Estimates, from a fitted model

# ML-estimated lattice parameter a [Å]; ML-estimated shear modulus [GPa]; ML-estimated atomic volume Ω [Å³]
Li2Ni0.96Zn0.04Ge3O8 [P4332] 8.38, 71, 9.81
ZnSc7Cl12 [R-3] 11.51, 18, 23.2
CrNiGe [P63/mmc] 4.098, 55, 12.67
Sr0.75Ca0.25Co1.664Ni0.206As2 [I4/mmm] 4.042, 39, 18.45
K2H4Pt [I4/mmm] 5.867, 9, 18.18
Cu3Ga4NdO12 [Im-3] 7.54, 100, 9.87
CuBiCoO4 [R-3m] 6.308, 43, 12.01
CdKAs [P4/nmm] 4.544, 19, 27.4
FeBa2TeO6 [Fm-3m] 7.66, 76, 13.43
AlY2 [P63/mmc] 6.79, 31, 26.6
MnB6 [Pm-3m] 4.542, 220, 7.26
Al2PN [I-42d] 5.177, 76, 14.66
HfCu2.79Ag2.21 [F-43m] 6.99, 52, 15.05
TmOF [R-3m] 3.821, 74, 12.63
BiBa3O [P63/mmc] 5.413, 22, 33.2
GdNi4P2 [P42/mnm] 7.56, 73, 13.24
Cu0.24Ag0.76I [F-43m] 6.40, 7.2, 32.7
ZrMgLi2O4 [Fm-3m] 5.337, 80, 10.12
Sr2P3Pb3ClO12 [P63/m] 9.45, 30, 14.98
MgNd3C [Pm-3m] 5.037, 29, 26.5
Ca2NBr [R-3m] 3.678, 41, 20.5
Ni23Ag44Sr7 [Fm-3m] 8.10, 35, 17.12
Sr3NiSb2O9 [P63/mmc] 5.486, 56, 12.78
Sm2Si2In [P4/mbm] 7.03, 42, 22.5
H0.05Hg0.1Cd0.9N2 [I4122] 8.17, 20, 15.45
Ce0.5Fe0.5O1.8 [Ia-3] 7.13, 74, 12.17
Zr3InC [Pm-3m] 4.369, 80, 18.71
EuCsF4 [Fm-3m] 7.31, 18, 19.11
V4BaK2O12 [P4/mmm] 8.54, 19, 16.86
BiTl4PCl12 [I41/amd] 10.30, 7.9, 28.4
NiMn3O [Pm-3m] 3.955, 69, 12.25
BaB4Sn12 [Im-3] 9.98, 27, 22.4